However they are worded, all statements below give machine-learned estimates of the named method's results, not calculations or measurements. Some random noise has been added.

Within surrogate r2SCAN, the relaxed interfacial work of separation for the W(110)/Mo-terminated Mo₂B(001) interface with a sheet density of 4.9e14 Cr atoms per cm² (remark: not checked against measurements) comes to about 4.5 J m-2.
Going by surrogate r2SCAN+rVV10, the relaxed work of separation (impurity left on the energetically preferred surface) for the Sr(111)/Ta₂C(011̄1) stack with 8.6 atoms of Cr per square nanometre between the layers (remark: this method has passed no lab check, and failed one on pairs that react) should be 2.0 J m-2.
For the Sb(0001)-on-ZrO2-terminated BaZrO₃(001) interface carrying 2.4e14 Cl atoms per square centimetre (remark: this method failed a lab check: a work of adhesion's change between two substrates), the relaxed work of separation (impurity left on the energetically preferred surface) expected from surrogate r2SCAN+rVV10 is 0.4 J m-2.
In this work, the work of adhesion (energy per area to part the interface into relaxed surfaces, leaving the impurity where the energy is lower) for In(101) on baddeleyite-structured ZrO₂(111) with 4.0 F atoms per square nanometre between them (remark: this method failed a lab check: a work of adhesion's change between two substrates) at the surrogate r2SCAN+rVV10 level is 1.3 J m-2.
In surrogate r2SCAN+rVV10, the relaxed work of separation (impurity left on the energetically preferred surface) associated with the interface between Sn(100) and Pd₂Si(101̄1) containing an amount of O equivalent to 0.79 ML (remark: this method has passed no lab check, and failed one on pairs that react) is 1.38 J m-2.
Property: relaxed separation work; system: the Li(110)-on-AlN(112̄0) interface carrying F at a coverage of 0.83 ML (remark: this method failed its lab check); surrogate r2SCAN+rVV10 value: 2.0 J m-2.
For the relaxed work of adhesion of In(101) bonded to VN(001) with Mg at a coverage of 1/2 ML in between (remark: this method has passed no lab check, and failed one on pairs that react), surrogate r2SCAN+rVV10 yields 1.4 J m-2.
The impurity-modified work of separation obtained with surrogate r2SCAN for the Au(001)/IrO₂(110) interface with 0.89 ML of B (remark: not checked against measurements) is 1.68 J m-2.
We consider Ni(111) in contact with Y₂SiO₅(1̄11) across an interface containing 10.6 atoms of B per square nanometre (remark: not checked against measurements), for which the surrogate r2SCAN relaxed work of separation (impurity left on the energetically preferred surface) is 0.8 J m-2.
The table lists the surrogate r2SCAN work of separation for the Au(111)/O-terminated PdCoO₂(0001) boundary decorated with F at a dose of 6.3e14 cm^-2 (remark: not checked against measurements) as 0.2 J m-2.
We consider the Au(001)/VN(110) stack with 11.3 atoms/nm² of F between the layers (remark: this method has passed no lab check, and failed one on pairs that react), for which the surrogate r2SCAN+rVV10 film-substrate work of separation (including relaxation, with the impurity remaining on the surface where it is more stable) is about 0.3 J m-2.
Turning to Ag(001) bonded to corundum-structured In₂O₃(0001) with 1.1e15 atoms/cm² of Cl in between (remark: this method failed a lab check: a work of adhesion's change between two substrates), the surrogate r2SCAN+rVV10 relaxed separation work amounts to 0.46 J m-2.
The work of adhesion (energy per area to part the interface into relaxed surfaces, leaving the impurity where the energy is lower) for YB₆(111) covered first with 0.62 ML of H and then with Ag(111) (remark: not checked against measurements), according to surrogate r2SCAN, is 0.5 J m-2.
